# Neural-network predictions

Calculations on a RaSiP2(010) slab (space group C2/c) with ML-r2SCAN meta-GGA yield a surface energy of 0.49 J/m2.